Machine-learning estimates, not calculations

ML-predicted HSE06 predicts that a single W atom replacing B as a nearest neighbour of an extra Li atom between lattice sites in hexagonal BN (remark: shallow levels aren't counted) has a location of ε(+1/0) above the valence band edge of 3.16 eV.

ML-predicted HSE06 predicts that F on C's site next to Te on C's site in 4H-SiC (remark: shallow levels aren't counted) has a +1/0 level, VBM-referenced of 2.61 eV.

ML-HSE06 gives a complex of Ba at an Al site and Ge at an Al site in alpha-Al2O3 (remark: shallow levels aren't counted) a thermodynamic charge transition level (+2/+1) from the valence band of 0.85 eV.

estimated HSE06 predicts that Cu on Si's site next to Ta on Zr's site in zircon, ZrSiO4 (remark: shallow levels aren't counted) has a thermodynamic +1/0 level above the valence band of 1.15 eV.

ML-estimated hybrid DFT (HSE06) gives interstitial vanadium paired with Ta on the Hf site in monoclinic HfO₂ (remark: shallow levels aren't counted) a (1+/2+) defect level above the top of the valence band of 3.65 eV.

ML-predicted HSE06 gives a single Li interstitial paired with a single K atom replacing Ge at nearest-neighbour distance in alpha-quartz GeO2 in P3121 (remark: shallow levels aren't counted) a transition level above valence band (-1/-2) of 2.46 eV.

ML-predicted HSE06 gives the nearest-neighbour configuration of Be substituting for In and N at a site normally held by O in bixbyite In2O3 in Ia-3 (remark: shallow levels aren't counted) a position of the +4/+3 level above the VBM of 1.17 eV.

estimated HSE06 predicts that a single Fe interstitial with a single Ti atom replacing Mo as its nearest neighbour in 2H-MoS2 in P63/mmc (remark: shallow levels aren't counted) has a transition level above valence band (0/-1) of 1.12 eV.

estimated HSE06 gives the Li_i defect and substitutional N on the O site on neighbouring sites in rock-salt MgO (remark: shallow levels aren't counted) a transition level above valence band (+2/+1) of 0.55 eV.

estimated HSE06 gives substitutional indium on the titanium sublattice beside boron at a strontium site in tetragonal SrTiO3 in I4/mcm (remark: shallow levels aren't counted) a transition level above valence band (+1/0) of 0.45 eV.

surrogate HSE06 gives the F_S-Se_S pair in bulk 2H-WS2 (remark: shallow levels aren't counted) a transition level above valence band (0/-1) of 1.31 eV.

estimated HSE06 predicts that an interstitial manganese atom adjacent to vanadium at a substitutional site in cubic diamond (carbon) (remark: shallow levels aren't counted) has a (+/0) thermodynamic transition level above the valence band edge of 3.06 eV.

surrogate HSE06 gives the Hf_La-Cu_i complex in rhombohedral LaAlO3 (remark: shallow levels aren't counted) an energy of the 0/-1 transition above the valence band top of 5.1 eV.

estimated HSE06 predicts that the Sc_Al substitutional defect with a single As atom replacing N as its nearest neighbour in wurtzite AlN in P63mc (remark: shallow levels aren't counted) has a +3/+2 thermodynamic level (from VBM) of 0.55 eV.

surrogate HSE06 predicts that a complex of a Pd_Si substitution and an extra, interstitial hydrogen atom in SiGe, ordered as zinc blende (the real alloy is random) (remark: shallow levels aren't counted) has a transition level above valence band (0/-1) of 0.6 eV.

ML-HSE06 gives the Mg_Ti-Co_i complex in rutile TiO2 (remark: shallow levels aren't counted) a transition level above valence band (+1/0) of 1.07 eV.